Predictions of a model fitted to DFT for real and hypothetical materials

ML-r2SCAN run on InGa3O6 (P-1), (100) surface, from the bulk band edges finished: valence band maximum below the vacuum level = 7.58 eV
ML-HSE06 run on Ca2SnTe3 (10-10) (P-3m1, No. 164), from the bulk band edges finished: valence band maximum below the vacuum level = 4.46 eV
ML-HSE06 run on FeAs2 (iron diarsenide) (P21/c, No. 14), (100)-oriented surface, from the bulk band edges finished: valence band maximum below the vacuum level = 5.37 eV
ML-r2SCAN run on ZrSiO4 (zirconium(IV) silicate) (I41/a, No. 88), (110)-oriented surface, from the bulk band edges finished: valence band maximum below the vacuum level = 8.03 eV
ML-HSE06 run on Na7NbP4 (010) (Pmn21, No. 31), from the bulk band edges finished: valence band maximum below the vacuum level = 3.20 eV
ML-r2SCAN run on Nb2SnON4 (110) (Pmn21, No. 31), from the bulk band edges finished: valence band maximum below the vacuum level = 5.97 eV
ML-HSE06 run on SrV3NSe4 (100) (Amm2, No. 38), from the bulk band edges finished: valence band maximum below the vacuum level = 4.20 eV
ML-r2SCAN run on CdP2 (Pna21), (010) surface, from the bulk band edges finished: valence band maximum below the vacuum level = 5.03 eV
ML-r²SCAN+rVV10 run on In2Ga2SnGeTe8 (P4bm), (100) surface, from the bulk band edges finished: valence band maximum below the vacuum level = 4.98 eV
ML-HSE06 run on Li6Ti2O7 (010) (C2/c, No. 15), from the bulk band edges finished: valence band maximum below the vacuum level = 6.43 eV
ML-r2SCAN run on Li2Cd3SiTe3S3 (010) (I222, No. 23), from the bulk band edges finished: valence band maximum below the vacuum level = 5.74 eV
ML-HSE06 run on Ba2MgAs2 (001) (P21/c, No. 14), from the bulk band edges finished: valence band maximum below the vacuum level = 3.32 eV
ML-HSE06 run on Lu2InAgO6 (10-11) (P63/mmc, No. 194), from the bulk band edges finished: valence band maximum below the vacuum level = 6.63 eV
ML-r²SCAN+rVV10 run on ZrPd2S6O6 (110) (P2/c, No. 13), from the bulk band edges finished: valence band maximum below the vacuum level = 6.14 eV
ML-HSE06 run on TlNO2 (thallous nitrite) (P3121, No. 152), (11-22)-oriented surface, from the bulk band edges finished: valence band maximum below the vacuum level = 6.11 eV
ML-r2SCAN run on AcAlF6 (01-12) (R-3, No. 148), from the bulk band edges finished: valence band maximum below the vacuum level = 9.80 eV
ML-HSE06 run on Al2SiO5 (110) (Cmcm, No. 63), from the bulk band edges finished: valence band maximum below the vacuum level = 8.28 eV
ML-HSE06 run on SrAgCuSiTe4 (P31), (2-1-14) surface, from the bulk band edges finished: valence band maximum below the vacuum level = 5.26 eV
ML-HSE06 run on Sn(SSiN)F (001) (Pnma, No. 62), from the bulk band edges finished: valence band maximum below the vacuum level = 5.83 eV
ML-r2SCAN run on SrSm2PtO5 (101) (P4/mbm, No. 127), from the bulk band edges (remark: 4f levels left out) finished: valence band maximum below the vacuum level = 4.39 eV
ML-r2SCAN run on IrAs3O9 (01-1) (P-1, No. 2), from the bulk band edges finished: valence band maximum below the vacuum level = 6.83 eV
ML-r2SCAN run on Ba5Bi3F (001) (Pnma, No. 62), from the bulk band edges finished: valence band maximum below the vacuum level = 2.43 eV
ML-r2SCAN run on Sb2O3 (antimony sesquioxide) (Iba2, No. 45), (310)-oriented surface, from the bulk band edges finished: valence band maximum below the vacuum level = 5.60 eV
ML-r2SCAN run on YGaO3 (R-3), (0001) surface, from the bulk band edges finished: valence band maximum below the vacuum level = 5.94 eV